Machine-learning estimates, not calculations

Within ML-estimated HSE06, the H_i defect in the first coordination shell of interstitial Cl in Si2N2O (Cmc21) (remark: shallow levels aren't counted) is found to have a +1/0 thermodynamic level (from VBM) of 1.31 eV.
The -2 state of Zr on Cd moving with a neighbouring V_Cd in CdTe (zinc-blende) was studied in surrogate r2SCAN, where its diffusion barrier equals 1.32 eV.